Compound & Symmetry & Functional & B [GPa] \\
\hline
HfNbO4 & Pmn21 & ML-r2SCAN+U & 209 \\
Ba2HgSb2Pd3 & C2/m, #12 & ML-r²SCAN & 57 \\
Sr2CaSc2Cu2Sb & P-3m1, #164 & ML-r²SCAN & 30 \\
MoIr5Ga4 & P4/mmm, #123 & ML-r²SCAN & 260 \\
Mg3GaO & Pm-3m, #221 & ML-r²SCAN & 74 \\
HfOsMg & Pnma, #62 & ML-r²SCAN & 140 \\
Ni4Cu2Ba & R-3m & ML-r²SCAN & 97 \\
PuFe3B2 & P6/mmm, #191 & ML-r²SCAN & 157 \\
Cu2ZnCaS4 & Pmn2_1, #31 & ML-r²SCAN & 64 \\
YMn3Al9Si15Pt18 & P3m1 & ML-r²SCAN & 166 \\
Ca6TiMn3AsO16 & Pc, #7 & ML-r2SCAN+U & 149 \\
LaMn4Al8 & P6/mmm, #191 & ML-r²SCAN & 85 \\
ZrHf2N & Cmmm, #65 & ML-r²SCAN & 150 \\
Sr7Bi3RhN2 & Cmcm, #63 & ML-r2SCAN+rVV10 & 43 \\
Y5Sc5Ag2Ge4 & I4/mcm & ML-r²SCAN & 75 \\
Ni9Pt2Cu & P1 & ML-r²SCAN & 214 \\